Machine-learning estimates for known or invented materials

NiAs2 on AlN(000-1) by ML-r²SCAN -> interface energy per unit area 2.20 J/m2
HfGa<sub>2</sub>–Ge(111) interface by ML-r²SCAN -> interface energy per unit area 0.84 J/m2
WC–AlGaSb<sub>2</sub>(110) interface by ML-r²SCAN -> interface energy per unit area 2.32 J/m2
Mo<sub>2</sub>B–AlGaN<sub>2</sub>(000-1) interface by ML-r²SCAN -> interface energy per unit area 2.11 J/m2